Estimated by a model fitted to DFT

Formula & Functional & Remark & W$_{sep}$ [J m⁻²] \\
\hline
NdOBr(001)/NaCl(100) junction & estimated r2SCAN+rVV10 & - & 0.3 \\
ZrMo$_2$(111)/Nb(111) junction & estimated r2SCAN+rVV10 & - & 5.11 \\
P-1 HfZrO4(001) [baddeleyite (001)] on Cmcm MgTi2O5(110) & estimated r2SCAN+rVV10 & - & 1.46 \\
P4/nmm AgLaOS(001) on Pnma BaBr2(001) & estimated r2SCAN+rVV10 & - & 0.8 \\
Pd$_3$Te$_2$(010)/ZnSnAs$_2$(110) junction & estimated r2SCAN+rVV10 & this method failed a lab check: work of separation & 1.17 \\
TaB$_2$(10$\bar{1}$1)/NiS(11$\bar{2}$0) junction & estimated r2SCAN+rVV10 & - & 1.98 \\
ScAl$_3$(110)/TaB$_2$(0001) junction & estimated r2SCAN+rVV10 & - & 3.59 \\
YGe(001)/YAg(111) junction & estimated r2SCAN+rVV10 & - & 1.84 \\